Estimated by a model fitted to DFT

* cubic Y₂O₃, Cl-for-O substitution complexed with a Zn-for-Y substitution (Cl(O)–Zn(Y)): surrogate HSE06 (remark: shallow levels aren't counted) transition level above valence band (+2/+1) 0.76 eV
* monoclinic ZrO₂ (space group P2₁/c), Fe-for-Zr substitution complexed with a P-for-O substitution (Fe(Zr)–P(O)): ML-estimated HSE06 (remark: shallow levels aren't counted) transition level above valence band (+1/-2) 3.04 eV
* monoclinic HfO₂, Sc-for-Hf substitution complexed with the Be interstitial (Sc(Hf)–Beᵢ): ML-HSE06 (remark: shallow levels aren't counted) transition level above valence band (+1/-1) 4.66 eV
* sinoite (Si₂N₂O), Al-for-Si substitution complexed with a Te-for-O substitution (Al(Si)–Te(O)): estimated HSE06 (remark: shallow levels aren't counted) transition level above valence band (-1/-3) 6.49 eV
* SiC (space group P63mc), Fe migration by the vacancy mechanism, 4H, on Si's site, paired with a vacancy of Si, charge +1: ML-r2SCAN migration barrier 4.89 eV
* zinc-blende InP, As-for-In substitution complexed with a C-for-P substitution (As(In)–C(P)): surrogate HSE06 binding energy (positive if they attract) (As_In(+1) + C_P(-1) → As_In–C_P(0)) 0.58 eV
* alpha-quartz GeO2 (space group P3121), Ga on Ge's site next to Y on Ge's site: ML-estimated HSE06 (remark: shallow levels aren't counted) transition level above valence band (0/-1) 1.91 eV
* wurtzite AlN, As-for-N substitution complexed with a P-for-Al substitution (As(N)–P(Al)): ML-HSE06 (remark: shallow levels aren't counted) transition level below conduction band (+4/+2) 5.6 eV
* β-Ga₂O₃, P-for-Ga substitution complexed with the Fe interstitial (P(Ga)–Feᵢ): surrogate HSE06 binding energy (positive if they attract) (Fermi level at the conduction band's bottom) 0.61 eV
* hexagonal GaN, C-for-Ga substitution complexed with a Ca-for-Ga substitution (C(Ga)–Ca(Ga)): ML-estimated HSE06 binding energy (positive if they attract) (Fermi level at the valence band's top) 1.33 eV
* C (space group Fd-3m), substitutional Ge impurity complexed with a substitutional Sb impurity (Ge(C)–Sb(C)): estimated HSE06 binding energy (positive if they attract) (between neutral defects) -2.87 eV
* θ-Al₂O₃ (space group C2/m), As-for-Al substitution complexed with a Ca-for-Al substitution (As(Al)–Ca(Al)): ML-predicted HSE06 (remark: shallow levels aren't counted) transition level above valence band (+2/+1) 0.1 eV
* ZB GaAs, As-site vacancy complexed with the F interstitial (V(As)–Fᵢ): surrogate HSE06 binding energy (positive if they attract) (Fermi level at mid-gap) 1.62 eV
* HfZrO4 (space group Pc), Be on Zr's site next to Sc on Hf's site, an ordered alloy: ML-HSE06 binding energy (positive if they attract) (Be_Zr(+1) + Sc_Hf(-1) → Be_Zr–Sc_Hf(0)) 0.97 eV
* diamond cubic Si, substitutional Ag impurity complexed with a substitutional Te impurity (Ag(Si)–Te(Si)): surrogate HSE06 binding energy (positive if they attract) (Ag_Si(0) + Te_Si(+2) → Ag_Si–Te_Si(+2)) 0.98 eV
* alpha-quartz SiO2 (space group P3221), Ca on Si's site next to P on Si's site: estimated HSE06 binding energy (positive if they attract) (Ca_Si(-1) + P_Si(+1) → Ca_Si–P_Si(0)) 1.89 eV